ML estimates for materials that may not exist.

crystal, theory, remark, interface separation energy [J m⁻²]
6H SiC(0001)B on Fd-3m LaMg2(111), ML-r2SCAN+rVV10, this method failed a lab check, 3.8
P-62m TaN(10-10) on F-43m ScPtSb(110), ML-r2SCAN+rVV10, this method failed a lab check, 2.8
Pmmn Ag3Sn(100) on I4/mmm Cs2HgO2(110), ML-r2SCAN+rVV10, this method failed a lab check, 0.5
P-3m1 MgBr2(0001) on Fm-3m MgSe(100), ML-r2SCAN+rVV10, this method failed a lab check, 0.2
Pm-3m SrTiO3(100) on P6/mmm LaZn5(10-10), ML-r2SCAN+rVV10, this method failed a lab check, 2.1
P6222 TaGe2(0001) on P21/c Ba2TiO4(10-1), ML-r2SCAN+rVV10, this method failed a lab check, 1.3
Fd-3m ZrW2(110) on Fd-3m MgAl2O4(100), ML-r2SCAN+rVV10, this method failed a lab check, 3.0
P6_3/mcm Ti5Si3(10-10) on C2/c Y2MoO6(010), ML-r2SCAN+rVV10, this method failed a lab check, 3.1
P6_3/mmc Hf(10-10) on P2/c ScTaO4(010), ML-r2SCAN+rVV10, this method failed a lab check, 2.3
"Im-3m Na(110) on Fm-3m Ag(110), fit 4", ML-r2SCAN+rVV10, this method failed a lab check, 1.3
Pm-3m LaB6(111) on P6_3/mmc BN(0001), ML-r2SCAN+rVV10, this method failed a lab check, 0.4
Fm-3m Na2S(111) on Pbcm PbO(100), ML-r2SCAN+rVV10, this method failed a lab check, 0.3
Fm-3m TbAs(100) on Fd-3m NdPt2(111), ML-r2SCAN+rVV10, this method failed a lab check, 2.0
I4_1/a CaMoO4(001) on Fd-3m YNi2(100), ML-r2SCAN+rVV10, this method failed a lab check, 2.3
"C2/c Y2GeO5(10-1) on P2_1/c MoO2(100), coincidence cell 2", ML-r2SCAN+rVV10, this method failed a lab check, 1.4
R-3m PtCoO2(11-20) on Cmmm Ta5B6(010), ML-r2SCAN+rVV10, this method failed a lab check, 3.8
R-3m Bi2Se3(0001) on P4/ncc Sr3SiO5(110), ML-r2SCAN+rVV10, this method failed a lab check, 0.5
Fm-3m Li3Sb(110) on Ia-3 Dy2O3(110), ML-r2SCAN+rVV10, this method failed a lab check, 1.1
"P-4m2 AlGaAs2(100) [zincblende (110)] on Cmc2_1 Si2N2O(110), coincidence cell 4", ML-r2SCAN+rVV10, this method failed a lab check, 1.3
P-3m1 Pd3P2S8(0001) on P-3m1 CaZn2P2(0001), ML-r2SCAN+rVV10, this method failed a lab check, 0.3
"Fm-3m Al(111) on Fm-3m TiN(100), coincidence cell 2", ML-r2SCAN+rVV10, this method failed a lab check, 1.2
P-4m2 CdZnTe2(001) [zincblende (100)] on P-1 Fe3Al2Si3(001), ML-r2SCAN+rVV10, this method failed a lab check, 1.6
Fm-3m Ag(110) on P-4m2 Ga2AsP(001) [zincblende (100)], ML-r2SCAN+rVV10, this method failed a lab check, 1.3
I4/mmm Sm2O2Te(103) on C2/m Ga4GeO8(001), ML-r2SCAN+rVV10, this method failed a lab check, 1.5